Neural-network predictions for real and hypothetical materials (not simulated directly)

ML-DD-r2SCANH with spin-orbit coupling run on rhombohedral BeF₆Si (R3̄, rhombohedral) finished: minimum direct energy gap less the fundamental gap with the dielectric-dependent hybrid DD-r²SCANH = 0.01 eV